Neural-network predictions (not calculations):

[ML-r2SCAN on a learned potential's paths] Ca26Mg(O2)27 [I4/mmm], O migration by the vacancy mechanism, charge: 2, path: the easiest: migration barrier = 1.2 eV
[ML-r2SCAN+rVV10 on a learned potential's paths] Hf3S2 [I4/mmm], S hopping between interstitial positions, path: the easiest: migration barrier = 1.7 eV
[ML-r2SCAN on a learned potential's paths] NSc2Ti [Immm], N hopping between interstitial positions, path: the easiest: migration barrier = 1.8 eV
[ML-r2SCAN+U on a learned potential's paths] AlO4Ta [Cmmm], Al diffusion via vacancies, ion charge: 3, path: the easiest: migration barrier = 1.9 eV
[ML-HSE06 on a learned potential's paths] AlNaSe2 [I-42d], Na diffusion via vacancies, ion charge: 1, path: the easiest: migration barrier = 0.2 eV
[ML-r2SCAN on a learned potential's paths] Sc4NbAs3Se2 [Fm-3m], Se migration by the vacancy mechanism, path: the easiest: migration barrier = 2.8 eV
[ML-r2SCAN on a learned potential's paths] HfN2O2SmY [Cm], O diffusion via vacancies, ion charge: -2, path: the easiest: migration barrier = 1.4 eV
[ML-r2SCAN on a learned potential's paths] NiPtSn2 [Amm2], Ni migration by the vacancy mechanism, path: the easiest: migration barrier = 1.4 eV
[ML-r2SCAN on a learned potential's paths] Ac3O6Sc [Ia-3], O hopping between interstitial positions, ion charge: -2, path: the easiest: migration barrier = 1.0 eV
[ML-HSE06 on a learned potential's paths] O8Se8TiZr7 [R3], Se hopping between interstitial positions, ion charge: -1, path: the easiest: migration barrier = 0.4 eV
[ML-r2SCAN on a learned potential's paths] Pr3S2Se [P6_3/m], Se hopping between interstitial positions, path: the easiest: migration barrier = 0.7 eV
[ML-r2SCAN on a learned potential's paths] HO2PY2 [Cmcm], Y hopping between interstitial positions, ion charge: 2, path: the easiest: migration barrier = 1.7 eV
[ML-r2SCAN on a learned potential's paths] ordered Hg0.75Zn0.25S [I-42m], S hopping between interstitial positions, path: the easiest: migration barrier = 0.3 eV
[ML-r2SCAN+rVV10 on a learned potential's paths] Na3PO3Se [R3c], O migration by the vacancy mechanism, charge: -2, path: the easiest: migration barrier = 0.7 eV
[ML-r2SCAN on a learned potential's paths] LiSc3Ti2BiN4 [P-6m2], N migration by the vacancy mechanism, path: the easiest: migration barrier = 2.4 eV
[ML-HSE06 on a learned potential's paths] AgRbS [Pnma], Ag diffusion via vacancies, ion charge: 1, path: the easiest: migration barrier = 0.6 eV